To the reader: each result here is what a machine-learned model estimates the named functional would give, not a calculation or measurement. Some random noise has been added.

The neutral-pair binding energy (positive when the pair is more stable than its separate neutral parts) for the first-neighbour pair formed by a single Bi atom replacing Si and Cd occupying one Si site in silicon, according to ML-HSE06, is 1.66 eV.
If you need the pair binding energy for the Ga_Si substitutional defect next to a single N interstitial in SiGe, ordered as zinc blende (the real alloy is random) (remark: all defects neutral), ML-HSE06 gives 0.6 eV.
With exchange and correlation described by ML-HSE06, the pair stabilization energy (energy saved by combining two neutral defects into a neutral complex) for a substitutional Se atom and Se on the Ge sublattice side by side in Ge is about 1.7 eV.
Going by ML-HSE06, the association energy (energy released on pairing, with all species neutral) for SiGe, ordered as zinc blende (the real alloy is random) with one Mn atom in place of a host Ge atom sitting right next to a single Pt atom replacing Ge should be about 0.36 eV.
The table lists the ML-HSE06 defect-pair binding energy for a defect pair in SiGe, ordered as zinc blende (the real alloy is random) with the B interstitial next to interstitial Co (remark: all defects neutral) as 2.2 eV.
Within ML-HSE06, the pairwise binding energy for one S atom in an interstitial position and the Al_i defect in adjacent positions in the silicon lattice (remark: all defects neutral) comes to 1.1 eV.
If you need the cluster binding energy (isolated neutral vacancy and dopants minus the neutral cluster) for a vacancy decorated with one Se and two Al on adjacent substitutional sites in Ge (Fd-3m), ML-HSE06 gives 3.2 eV.
Our ML-HSE06 estimate of the pair dissociation energy (energy needed to split the neutral pair into isolated neutral defects) for a single Se atom replacing Ge and Br occupying one Ge site side by side in germanium is 2.15 eV.
In this work, the defect binding energy (pair and separate parts all uncharged, positive means bound) for the As_Ge substitutional defect with the Mg_Si substitutional defect as its nearest neighbour in SiGe, ordered as zinc blende (the real alloy is random) at the ML-HSE06 level is 2.1 eV.
Here the binding energy of the added interstitial for an extra Ag atom between lattice sites held at a complex of one vacancy and one Mg on adjoining lattice sites in Si (remark: all defects neutral) is given by ML-HSE06 as 3.5 eV.
For a single Pd atom replacing Ge and Sr on the Si sublattice side by side in SiGe, the ML-HSE06 pair binding energy (energy of the isolated neutral defects minus that of the neutral pair) is 2.0 eV.
The ML-HSE06 value of the association energy (energy released on pairing, with all species neutral) for the nearest-neighbour pair of substitutional N and the Hf_Ge substitutional defect in germanium is about 2.7 eV.
When SiGe (F-43m) containing the Br_Ge substitutional defect and a single Zr atom replacing Si as nearest neighbours is treated with ML-HSE06, the neutral-pair binding energy (positive when the pair is more stable than its separate neutral parts) is 2.5 eV.
For the W_Ge substitutional defect and the P-on-Si substitution on neighbouring sites in SiGe, ordered as zinc blende (the real alloy is random), the ML-HSE06 binding energy (energy released when two neutral defects form a neutral pair) is 1.8 eV.
What does ML-HSE06 give for the total binding energy of the vacancy-dopant cluster SnGa2V in Ge (Fd-3m) (remark: all defects neutral)? 2.20 eV.
The ML-HSE06 cumulative binding energy for a monovacancy with three As and one Sn substituted in its first shell in silicon (remark: all defects neutral) is about 5.99 eV.
Within ML-HSE06, the neutral-pair binding energy for Ge containing an interstitial Mn atom and the Ag interstitial as nearest neighbours comes to 0.6 eV.
[ML-HSE06] The pairing energy (isolated neutral defects minus neutral pair, positive if bound) for the first-neighbour pair formed by Ga on the Ge sublattice and the Hf_Ge substitutional defect in germanium is -0.1 eV.
